# Learned estimates of DFT results for known or invented materials (not first-principles results)

rhombohedral Be6Li (No. 148) by ML-r²SCAN => shear modulus 77 GPa
tetragonal AlCa2Ir2 (No. 87) by ML-GGA-PBEsol => shear modulus 34.2 GPa